* CoV<sub>2</sub>Ti<sub>4</sub> in C2/m, #12: ML-r2SCAN single-crystal elastic constant C12 91 GPa